Estimates for ideal, clean interfaces

crystal & theory & remark & interfacial work of separation [J/m^2] \\
\hline
PaIr$_3$(110)/HfGe$_2$(010) interface & ML-r2SCAN+rVV10 & - & 4.1 \\
NiSi(001)/TaGe$_2$(10$\bar{1}$0) interface & ML-r2SCAN+rVV10 & - & 3.4 \\
NiSb(10$\bar{1}$0)/NdBO$_3$(101) interface & ML-r2SCAN+rVV10 & this method failed a lab check: work of separation & 0.4 \\
Ba$_2$ZnAs$_2$(110)/ZnGeN$_2$(100) interface & ML-r2SCAN+rVV10 & - & 1 \\
Ir(100)/CaCl$_2$(010) interface & ML-r2SCAN+rVV10 & this method failed a lab check: work of separation & 0.9 \\
cubic GeTe(100)/YF$_3$(010) interface & ML-r2SCAN+rVV10 & - & 0.3 \\
Cu$_3$Ge(001)/V(110) interface & ML-r2SCAN+rVV10 & - & 3.8 \\
Ni(111)/Mo$_5$Si$_3$(100) interface & ML-r2SCAN+rVV10 & - & 4.5 \\
fluorite-type PbF$_2$(110) covered by Fe(110) & ML-r2SCAN+rVV10 & this method failed a lab check: a work of adhesion's change between two substrates & 1 \\
rutile-type RuO$_2$(100) covered by Zn(0001) & ML-r2SCAN+rVV10 & this method has passed no lab check, and failed one on pairs that react & 1.6 \\
BaH$_2$(001)/SrF$_2$(111) interface & ML-r2SCAN+rVV10 & - & 0.6 \\
Nb$_2$Se(100)/Lu(0001) interface & ML-r2SCAN+rVV10 & - & 2.6 \\
P3221 SiO2(10-11) on P3121 AlAsO4(01-12) & ML-r2SCAN+rVV10 & - & 3.1 \\
RbAu(110)/BP(110) interface & ML-r2SCAN+rVV10 & - & 0.9 \\
Ti-terminated orthorhombic perovskite-type CaTiO$_3$(010) covered by Cu(001) & ML-r2SCAN+rVV10 & this method failed a lab check: a work of adhesion's change between two substrates & 1.2 \\
I4/mcm W2B(101) on Fm-3m Pd(100) & ML-r2SCAN+rVV10 & - & 5.1 \\
TiSi-terminated Mn5Si3-type Ti$_5$Si$_3$(10$\bar{1}$1) covered by Fe(110) & ML-r2SCAN+rVV10 & this method has passed no lab check, and failed one on pairs that react & 3.7 \\
V$_3$B$_4$(001)/TaB(001) interface & ML-r2SCAN+rVV10 & - & 5.5 \\
YRh$_2$(100)/Ge$_2$ON$_2$(110) interface & ML-r2SCAN+rVV10 & this method failed a lab check: work of separation & 3.8 \\
BPO$_4$(100)/NaI(110) interface & ML-r2SCAN+rVV10 & - & 0.4 \\
Fm-3m Au(100) on P3121 BaZnO2(10-10) & ML-r2SCAN+rVV10 & this method failed a lab check: work of separation & 1.2 \\
NbTe$_4$(110)/TiRe(110) interface & ML-r2SCAN+rVV10 & - & 2.6 \\
Pm-3m YMg(100) on P4/mbm V3B2(100) & ML-r2SCAN+rVV10 & - & 3.2 \\
ErSb(100)/Pd$_2$B(010) interface & ML-r2SCAN+rVV10 & - & 1.9 \\
YPt$_2$(110)/KLaO$_2$(10$\bar{1}$4) interface & ML-r2SCAN+rVV10 & this method failed a lab check: work of separation & 1.2 \\
NiSi(111)/Sr(0001) interface & ML-r2SCAN+rVV10 & - & 2.2 \\
Pb(111)/NiS(02$\bar{2}$1) interface & ML-r2SCAN+rVV10 & - & 1.2 \\
SrSn(111)/CuGaSe$_2$(110) interface & ML-r2SCAN+rVV10 & this method failed a lab check: work of separation & 1.2 \\
Cu(100)/InGaSb$_2$(112) [zincblende (110)] interface & ML-r2SCAN+rVV10 & this method failed a lab check: work of separation & 1.7 \\
Ti$_5$Si$_4$(101)/Ag$_3$PS$_4$(100) interface & ML-r2SCAN+rVV10 & this method failed a lab check: work of separation & 2.2 \\
Pm-3m HoHg(111) on P4/mmm CoPt(101) & ML-r2SCAN+rVV10 & - & 3.4 \\
P42/mnm RuIn3(001) on P-421m BaS3(001) & ML-r2SCAN+rVV10 & - & 1.3 \\